ML estimates for real and hypothetical materials (not calculations).

Task: estimate the ML-r2SCAN+rVV10 result for the YInN$_2$(113) surface (Pmma).
Answer: surface energy 1.34 J/m²

Q: What does ML-r2SCAN+rVV10 give for the Ca$_5$LaY$_4$Pt$_8$(201) surface (C2/m)?
A: The surface energy is 1.04 J/m².